Neural-network predictions

RhPdMg2La (Cmm2) by ML-r2SCAN meta-GGA -> permittivity at 633 nm (ε2) 16.8